# ML estimates for known or invented materials

We ran ML-HSE06 on Au2Sr4BaS8 (I4/mmm, tetragonal) and found that its optical dielectric constant is 5.47. When CoTcO4Cl (P-1) is calculated with ML-r2SCAN, the r2SCAN-calculated ε_inf is 4.18. We ran ML-r2SCAN on Ag2Mg7Sb4AsP (I41/a, tetragonal) and found that its optical dielectric constant is 13.6. When Zn2SiS4 (C2221) is calculated with ML-HSE06, the optical dielectric constant is 5.06. We ran ML-HSE06, on the structure from r2SCAN+U on Ge3S5 (R-3, rhombohedral) and found that its optical dielectric constant is 5.34. When PuCrIn2O8 (Cmmm, orthorhombic) is calculated with ML-HSE06, the optical dielectric constant is 5.71. We ran ML-r2SCAN on ScFe2SbS5 (P21/c, monoclinic) and found that its r2SCAN-calculated ε_inf is 10.8. We ran ML-r2SCAN on NbSr2N3 (C2/c, monoclinic) and found that its optical dielectric constant is 5.45. We ran ML-r2SCAN and PBEsol+U on AgMn2Ca2As3 (P31m, trigonal) and found that its optical dielectric constant is 12.3. When RbY2AsS2 (P-3m1) is calculated with ML-r2SCAN, the r2SCAN-calculated ε_inf is 6.48. We ran ML-HSE06 on Sc4Y7La2N13 (P1, triclinic) and found that its optical dielectric constant is 7.94. We ran ML-r2SCAN on Cd4Zn3MgSe8 (Pna21, orthorhombic) and found that its r2SCAN-calculated ε_inf is 6.01. When InSbSeS2 (P3m1) is calculated with ML-HSE06, the optical dielectric constant is 10.2. We ran ML-r2SCAN on LiAlS2 (R3c) and found that its r2SCAN-calculated ε_inf is 3.99. We ran ML-HSE06 on ZrZnBi2O6 (R3, rhombohedral) and found that its optical dielectric constant is 5.10. When CaAu2O4 (I41/a) is calculated with ML-r2SCAN0, the optical dielectric constant is 5.16. We ran ML-HSE06 on RbCuHfS3 (Cmcm) and found that its optical dielectric constant is 5.79. When YAsSe3 (P21/m, monoclinic) is calculated with ML-r2SCAN, the r2SCAN-calculated ε_inf is 9.1. We ran ML-r2SCAN on CuAu2PS4 (I-4, tetragonal) and found that its optical dielectric constant is 10.2. We ran ML-r2SCAN on NbHf5Ba5KO18 (P-1, triclinic) and found that its optical dielectric constant is 4.41. When PbS3O10 (P1) is calculated with ML-r2SCANh, the optical dielectric constant is 2.68. We ran ML-HSE06 on AgH2PS4 (I222, orthorhombic) and found that its optical dielectric constant is 4.45. We ran ML-r2SCANh on NpSe2O6 (P21/c, monoclinic) and found that its optical dielectric constant is 3.78. When SrLiB9O15 (R3c, rhombohedral) is calculated with ML-r2SCAN, the optical dielectric constant is 2.33. When Li3Cd3GaGeTe8 (F-43m) is calculated with ML-r2SCAN, the r2SCAN-calculated ε_inf is 7.92. We ran ML-r2SCAN on Y2GeS5 (Pnma, orthorhombic) and found that its optical dielectric constant is 7.69. When AlKSiO4 (P63, hexagonal) is calculated with ML-HSE06, the optical dielectric constant is 2.31. When Mo2Sn2Fe4La4O21 (R-3, rhombohedral) is calculated with ML-HSE06, the optical dielectric constant is 5.46. When GaSr2SbS5 (Cmc21, orthorhombic) is calculated with ML-r2SCAN, the optical dielectric constant is 6.56. We ran ML-HSE06 on NiWN2 (P63mc) and found that its optical dielectric constant is 13.6. We ran ML-HSE06 on TaNi2Sb2IrO12 (Amm2, orthorhombic) and found that its optical dielectric constant is 5.53. When ZrPt3O8 (Pc) is calculated with ML-HSE06, the optical dielectric constant is 7.01.